Within ML-r²SCAN+rVV10, the Ti3AlC(100) (Pm-3m)/Ni3Sn4(100) (C2/m) interface is found to have a contact potential difference of 0.03 eV.
the LiPb(11-20) (R-3m)/TaNi2(001) (I4/mmm) interface was studied in ML-r²SCAN+rVV10, where its contact potential difference equals -1.37 eV.
Within ML-r²SCAN+rVV10, the LaB6(111) (Pm-3m)/Nb3B2(110) (P4/mbm) interface, lattice match 2 is found to have a contact potential difference of -0.92 eV.
the TbZn(100) (Pm-3m)/HfN(100) (Fm-3m) interface was studied in ML-r²SCAN+rVV10, where its contact potential difference equals 1.66 eV.
Within ML-r²SCAN+rVV10, the Co(111) (Fm-3m)/FeCo(110) (Pm-3m) interface is found to have a contact potential difference of 0.16 eV.
Within ML-r²SCAN+rVV10, I4/mmm Hf3Te2(001) on Pm-3m HoTl(100), fit 3 is found to have a contact potential difference of 0.71 eV.
Pm-3m LuMg(110) on I4/mmm TiAl3(112) was studied in ML-r²SCAN+rVV10, where its contact potential difference equals -0.34 eV.
I41/amd Sn(110) on Fm-3m TiN(100) was studied in ML-r²SCAN+rVV10, where its contact potential difference equals 1.75 eV.
Within ML-r²SCAN+rVV10, Pnnm NiSb2(101) on P6/mmm YGa2(10-11) is found to have a contact potential difference of 0.60 eV.
Within ML-r²SCAN+rVV10, the Sb(0001) (R-3m)/Cu(110) (Fm-3m) interface, lattice match 4 is found to have a contact potential difference of -0.29 eV.
Within ML-r²SCAN+rVV10, R-3m Bi(0001) on P63/mmc PdTe(10-10) is found to have a contact potential difference of -0.86 eV.
Within ML-r²SCAN+rVV10, Pm-3m ZrRh3(111) on Pm-3m FeNi3(111) is found to have a contact potential difference of -0.50 eV.
Within ML-r²SCAN+rVV10, P63/mmc Zr(0001) on R-3m LiPb(11-20) is found to have a contact potential difference of 0.51 eV.
Within ML-r²SCAN+rVV10, the Hf5Al3N(0001) (P63/mcm)/NbAs(103) (I41md) interface is found to have a contact potential difference of -1.10 eV.
Within ML-r²SCAN+rVV10, the TiGa3(001) (I4/mmm)/Zr5Si3(10-10) (P63/mcm) interface is found to have a contact potential difference of 0.76 eV.
Within ML-r²SCAN+rVV10, I4/mmm In(101) on Pm-3m CuAu3(100) is found to have a contact potential difference of -1.02 eV.
Within ML-r²SCAN+rVV10, the Ti3InN(100) (Pm-3m)/LaRu2(111) (Fd-3m) interface is found to have a contact potential difference of 0.90 eV.
I41/amd Sn(100) on P6/mmm NbAu2(11-20) was studied in ML-r²SCAN+rVV10, where its contact potential difference equals -1.01 eV.
the TiAl(101) (P4/mmm)/Ti(0001) (P63/mmc) interface was studied in ML-r²SCAN+rVV10, where its contact potential difference equals -0.30 eV.
Within ML-r²SCAN+rVV10, Fm-3m Fe3Al(110) on Pnma Ru2Si(001) is found to have a contact potential difference of 0.15 eV.
the LaSb(100) (Fm-3m)/Ti3InN(100) (Pm-3m) interface was studied in ML-r²SCAN+rVV10, where its contact potential difference equals 0.16 eV.
the YH2(111) (Fm-3m)/Nb(110) (Im-3m) interface was studied in ML-r²SCAN+rVV10, where its contact potential difference equals -1.82 eV.
the IrO2(100) (P42/mnm)/HfRu(110) (Pm-3m) interface was studied in ML-r²SCAN+rVV10, where its contact potential difference equals 1.79 eV.
the LaMg(110) (Pm-3m)/TiN(100) (Fm-3m) interface, lattice match 2 was studied in ML-r²SCAN+rVV10, where its contact potential difference equals 0.53 eV.
the Ta2N(0001) (P-31m)/IrGe(001) (Pnma) interface was studied in ML-r²SCAN+rVV10, where its contact potential difference equals 0.24 eV.
the Pd(110) (Fm-3m)/ZrN(100) (Fm-3m) interface was studied in ML-r²SCAN+rVV10, where its contact potential difference equals 2.79 eV.
the TiSb2(110) (I4/mcm)/Ti2AlC(0001) (P63/mmc) interface was studied in ML-r²SCAN+rVV10, where its contact potential difference equals -0.08 eV.
the La(100) (Fm-3m)/Nb4N5(001) (I4/m) interface was studied in ML-r²SCAN+rVV10, where its contact potential difference equals -0.24 eV.
Within ML-r²SCAN+rVV10, the NdPt2(110) (Fd-3m)/NbN(100) (Fm-3m) interface is found to have a contact potential difference of 0.64 eV.
Within ML-r²SCAN+rVV10, the V(100) (Im-3m)/SrPd2(100) (Fd-3m) interface, lattice match 2 is found to have a contact potential difference of -0.08 eV.
Pm-3m NiAl(110) on Fm-3m Cu(111), fit 2 was studied in ML-r²SCAN+rVV10, where its contact potential difference equals -0.04 eV.
Within ML-r²SCAN+rVV10, Fm-3m NiSi2(111) on R-3m PtCoO2(0001), fit 2 is found to have a contact potential difference of -0.61 eV.